AgPH2S4 (P1, triclinic); ML-r2SCAN and r2SCAN+rVV10; optical dielectric constant 4.85